Learned estimates of DFT results for possibly hypothetical materials (not calculations)

| formula | theory | remark | result |
|---|---|---|---|
| amorphous Al0.9La0.1O1.5 on 4H-SiC | ML-r2SCAN with hybrid band edges | a learned potential made the glass; this method failed a lab check | conduction band offset (Al₀.₉La₀.₁O₁.₅ relative to 4H-SiC) 1.12 eV |
| interface between amorphous Sc₀.₇Si₀.₃O₁.₆₅ and ML tungsten diselenide | ML-r2SCAN with hybrid band edges | a learned potential made the glass; this method failed a lab check | conduction band offset (Sc₀.₇Si₀.₃O₁.₆₅ relative to WSe₂) 1.90 eV |
| interface between amorphous La₀.₉Hf₀.₁O₁.₁₃N₀.₂₈ and gallium nitride | ML-r2SCAN with hybrid band edges | a learned potential made the glass; this method failed a lab check | conduction band offset (La₀.₉Hf₀.₁O₁.₁₃N₀.₂₈ relative to GaN) 1.02 eV |
| amorphous Al0.9In0.1O1.29N0.14 on 4H-SiC | ML-r2SCAN with hybrid band edges | a learned potential made the glass; this method failed a lab check | conduction band offset (Al₀.₉In₀.₁O₁.₂₉N₀.₁₄ relative to 4H-SiC) -0.11 eV |
| interface between amorphous La₀.₇Si₀.₃O₁.₆₅ and indium arsenide | ML-r2SCAN with hybrid band edges | a learned potential made the glass; this method failed a lab check | conduction band offset (La₀.₇Si₀.₃O₁.₆₅ relative to InAs) 3.80 eV |
| interface between amorphous indium oxide and germanium | ML-r2SCAN with hybrid band edges | a learned potential made the glass; this method failed a lab check | conduction band offset (In₂O₃ relative to Ge) -0.86 eV |
| interface between amorphous Y₀.₇Ga₀.₃O₁.₅ and gallium nitride | ML-r2SCAN with hybrid band edges | a learned potential made the glass; this method failed a lab check | conduction band offset (Y₀.₇Ga₀.₃O₁.₅ relative to GaN) 1.18 eV |
| interface between amorphous Y₀.₉Si₀.₁O₁.₅₅ and InGaSb₂ | ML-r2SCAN with hybrid band edges | a learned potential made the glass; this method failed a lab check | conduction band offset (Y₀.₉Si₀.₁O₁.₅₅ relative to InGaSb₂) 2.93 eV |
| interface between amorphous Zr₀.₉Sr₀.₁O₁.₉ and gallium nitride | ML-r2SCAN with hybrid band edges | a learned potential made the glass; this method failed a lab check | conduction band offset (Zr₀.₉Sr₀.₁O₁.₉ relative to GaN) 1.50 eV |
| interface between amorphous Al₀.₇Zn₀.₃O₁.₃₅ and 4H-SiC | ML-r2SCAN with hybrid band edges | a learned potential made the glass; this method failed a lab check | conduction band offset (Al₀.₇Zn₀.₃O₁.₃₅ relative to 4H-SiC) 0.07 eV |
| interface between amorphous Sn₀.₈Zr₀.₂O₂ and 4H-SiC | ML-r2SCAN with hybrid band edges | a learned potential made the glass; this method failed a lab check | conduction band offset (Sn₀.₈Zr₀.₂O₂ relative to 4H-SiC) -1.57 eV |
| interface between amorphous Al₀.₈Sr₀.₂O₁.₄ and 4H-SiC | ML-r2SCAN with hybrid band edges | a learned potential made the glass; this method failed a lab check | conduction band offset (Al₀.₈Sr₀.₂O₁.₄ relative to 4H-SiC) 0.86 eV |
| interface between amorphous La₀.₆Zr₀.₄O₁.₇ and InGaAs₂ | ML-r2SCAN with hybrid band edges | a learned potential made the glass; this method failed a lab check | conduction band offset (La₀.₆Zr₀.₄O₁.₇ relative to InGaAs₂) 2.75 eV |
| interface between amorphous Zr₀.₉Sr₀.₁O₁.₉ and 4H-SiC | ML-r2SCAN with hybrid band edges | a learned potential made the glass; this method failed a lab check | conduction band offset (Zr₀.₉Sr₀.₁O₁.₉ relative to 4H-SiC) 0.33 eV |
| interface between amorphous Zr₀.₇Hf₀.₃O₁.₂₂N₀.₅₂ and 4H-SiC | ML-r2SCAN with hybrid band edges | a learned potential made the glass; this method failed a lab check | conduction band offset (Zr₀.₇Hf₀.₃O₁.₂₂N₀.₅₂ relative to 4H-SiC) -0.24 eV |
| amorphous Nb0.7Ga0.3O2.2 on monolayer MoSe2 | ML-r2SCAN with hybrid band edges | a learned potential made the glass; this method failed a lab check | conduction band offset (Nb₀.₇Ga₀.₃O₂.₂ relative to MoSe₂) 0.24 eV |